# Properties predicted by machine learning for real and hypothetical materials (not first-principles results)

When neutral Va_Ge in V5Mg2GeB2 (P4/mbm) (Ge-rich limit) is calculated with ML-r2SCAN, the defect formation energy is 3.24 eV. We ran ML-r2SCAN on neutral Vac_Zn in ZnZr4 (I4/m) (Zn-rich limit) and found that its defect formation energy is 2.08 eV. When neutral Vac_O in RuTiScO6 (P-31c) (O-rich limit) is calculated with ML-r2SCAN, the defect formation energy is 3.35 eV. We ran ML-r²SCAN+rVV10 on neutral Vac_S in ordered WSe0.5S1.5 (Pm) (S-rich limit) and found that its defect formation energy is 3.25 eV.